Estimates for ideal, clean interfaces

Crystal  Method  Work of separation [J/m²]
Im-3m Ta(100) on P6/mmm ScB2(11-20)  estimated r2SCAN+rVV10  4.13
Pd(100)/LiPd(0001) junction  estimated r2SCAN+rVV10  3.42